Output of a DFT surrogate for possibly hypothetical materials (not simulated directly).

orthorhombic LaPtTi$_{2}$ in Amm2
functional: ML-r2SCAN, quasi-harmonic to first order
direction-averaged linear expansion coefficient α$_{L}$(300 K) computed with the r2SCAN functional: 9 ×10⁻⁶ K⁻¹